Output of a DFT surrogate for known or invented materials:

BaMg$_2$In$_2$I$_2$O$_{13}$ in P-31c; ML-r²SCAN; electronic permittivity: 3.26
silver(I) thiocyanate in Pnnm; ML-r²SCAN; estimated band gap: 2.86 eV
TaRu on CdSe(0001); ML-r2SCAN with HSE06 band edges (remark: this method failed a lab check); electron barrier: -0.37 eV
In$_{0.25}$Al$_{0.375}$Ga$_{0.375}$As/Ga$_{0.3125}$Al$_{0.6875}$As heterojunction on Ge(110); ML-HSE06 with spin–orbit coupling (remark: this method failed a lab check); electron barrier from the first layer into the second: 0.11 eV
ThCu5 in P6/mmm; ML-r²SCAN; energy of formation: -0.14 eV per atom
Al$_6$P$_{14}$Te$_{80}$ glass (at.%); ML-r²SCAN (remark: a learned potential made the glass); formation energy: 0.07 eV/atom
La$_{0.6}$Zn$_{0.4}$O$_{0.72}$N$_{0.39}$ glass; ML-r²SCAN (remark: a learned potential made the glass); estimated gap with tail states: 2.27 eV
Ti$_2$ZnN MAX phase, Zn vacancy migration, path: the easiest; ML-r2SCAN on a learned potential's paths; migration barrier: 0.40 eV
Al$_2$O$_3$–Ta$_2$O$_5$ glass (92 mol% Al$_2$O$_3$, 8 mol% Ta$_2$O$_5$); ML-r2SCAN with HSE06's shift (remark: a learned potential made the glass; this method failed a lab check); estimated Tauc gap: 5.38 eV
SrNiIrO$_6$ in P-31c; ML-HSE; estimated band gap: 1.43 eV
SrZn2O3 in Immm, F on O's site; ML-r2SCAN with HSE06 band edges (remark: further charges may be stable); transition level above valence band (+1/0): 2.98 eV
NbRh$_3$/CdSe(0001) contact; ML-r²SCAN; interface energy: 1.01 J/m²